These calculated values have been blurred a little, so none is exact

diamond cubic Si (space group Fd-3m), Au on Si's site next to B on Si's site; approximate HSE06; neutral binding energy 0.91 eV
HfZrO4 (space group Pc), Ti_Hf-H_i pair, an ordered alloy; approximate HSE06; energy gain upon Ti_Hf(-1) + H_i(+1) → Ti_Hf–H_i(0) 0.67 eV
β-Si3N4 (space group P63/m), C in place of one Si atom beside B replacing a Si atom; approximate HSE06; complex binding energy, B_Si(0) + C_Si(+1) → B_Si–C_Si(+1) 0.48 eV
α-quartz SiO2, Sn on the Si site paired with a K_i interstitial; approximate HSE06; pair binding energy (Sn_Si(0) + K_i(+1) → Sn_Si–K_i(+1)) 0.07 eV
4H-SiC, Mg_Si-V_C pair; approximate HSE06; stabilization energy of the pair in Mg_Si(-2) + v_C(+1) → Mg_Si–v_C(-1) 2.67 eV
monoclinic HfO2 (space group P21/c), nearest-neighbour configuration of an extra F atom between lattice sites and one Nb atom in place of a host Hf atom; approximate HSE06 (remark: Nb_Hf–F_i can rearrange into a lower defect; F_i can rearrange into a lower defect); equilibrium binding energy at mid-gap 0.45 eV
HfSiO4 (space group I41/amd), Ti on Hf's site next to a vacancy of Hf; approximate HSE06 (remark: the host may rearrange around Ti_Hf–v_Hf(+1); the host may rearrange around v_Hf(+1)); pair binding energy at total charge +1 0.19 eV
monoclinic ZrO2, C_O substitutional defect as a nearest neighbour of C substituting for O; approximate HSE06 (remark: a level of C_O–C_O may be missing); complex binding energy, C_O(+1) + C_O(+1) → C_O–C_O(+2) 6.19 eV